Machine-learning estimates, not calculations

formula  functional  remark  work of separation [J m⁻²]
cubic YbIn(110)/hexagonal BN(0001)  surrogate r²SCAN+rVV10  this method failed a lab check: work of separation  0.55
tetragonal Ti3Ge(101)/tetragonal Nb5Te4(100)  surrogate r²SCAN+rVV10  -  2.05